1. BiNi2Y2 (P4/mbm): ML-r2SCAN ε2 at 0.5 eV excluding the intraband (Drude) term 43
2. Cu2CdSnTeS3 (Cm): ML-r2SCAN + SOC Eg (r2SCAN+SOC) 0.2 eV
3. Hf2Ni2V (Immm): ML-r2SCAN formation enthalpy with spin-orbit coupling -0.3 eV atom⁻¹
4. CsRbSb2Se4 (C2): ML-HSE06 predicted Eg^SOC 2.0 eV